Machine-learning estimates, not calculations

Formula & Theory & Work of interfacial separation [J/m²] \\
\hline
film of TbVO4(100) on Cu2ZnSiS4(010) & ML-predicted r2SCAN+rVV10 & 0.81 \\